Surrogate-model predictions

AlCr2GaF13 (space group Immm) by ML-r²SCAN+U -> hole mass 12.8 m_e
SrSc2Se4 (space group Pnma) by ML-r²SCAN+rVV10, averaged at 300 K -> mean hole mass 0.60 mₑ
Sr3As2S6 (space group R3c, rhombohedral) by ML-r²SCAN, without spin-orbit coupling, averaged at 300 K, over all directions -> mean hole mass 2.19 mₑ
C8H14AtNO2Si (space group P21) by ML-r²SCAN+rVV10 -> hole mass 6.1 m_e
PbPtS3 (space group Pnma, orthorhombic) by ML-r²SCAN -> hole mass 0.81 m_e
Na2AuP (space group Cmcm, orthorhombic) by ML-r²SCAN -> hole mass 0.46 m_e
Fr2ZnF5 (space group P4/mmm, tetragonal) by ML-r²SCAN+U -> hole mass 2.31 m_e
MgNiSb2O7 (space group P-1, triclinic) by ML-r²SCAN+U -> hole mass 7.9 m_e
C9H14AgCu5S3 (space group P63/m) by ML-r²SCAN+rVV10 -> hole mass 2.72 m_e
NiV(NO3)2 (space group R-3, rhombohedral) by ML-r²SCAN+U -> hole mass 7.1 m_e
Zn(NO3)2 (space group I-42d) by ML-r²SCAN+U -> hole mass 5.7 m_e
K12Na4AlPbF21 (space group P1, triclinic) by ML-r²SCAN -> hole mass 18.0 m_e
YP3Se6 (space group P21/m, monoclinic) by ML-r²SCAN+rVV10 -> hole mass 0.96 m_e
Rb5NaO2S (space group P4/mmm, tetragonal) by ML-r²SCAN+rVV10 -> hole mass 2.78 m_e
Mg3B2N4 (space group Pmm2, orthorhombic) by ML-r²SCAN -> hole mass 1.31 m_e
K2Zn3SiP4 (space group Amm2) by ML-r²SCAN -> hole mass 0.64 m_e
Cs2FeHgF6 (space group I4/mmm) by ML-r²SCAN+U -> hole mass 6.4 m_e
Sn20H25NS5 (space group P1, triclinic) by ML-r²SCAN+rVV10 -> hole mass 1.70 m_e
Rb2V(PO4)2 (space group P-1) by ML-r²SCAN+U -> hole mass 10.6 m_e
Sr6In2Te4S5 (space group P-3c1) by ML-r²SCAN -> hole mass 1.00 m_e
ordered CdSe0.8S0.2 (space group Pbcm, orthorhombic), carriers: both by ML-HSE06 with spin-orbit coupling where it matters, averaged at 300 K, over all directions -> mean hole mass in HSE06 0.72 mₑ
Na18Mn6Al3Fe2O11F23 (space group P4/nmm) by ML-r²SCAN+U -> hole mass 5.3 m_e
ZnTa2N4 (space group P1, triclinic) by ML-r²SCAN -> hole mass 1.35 m_e
Mg3Be8Al6GeTiN16 (space group P3m1, trigonal) by ML-r²SCAN, without spin-orbit coupling, averaged at 300 K -> mean hole mass 1.70 mₑ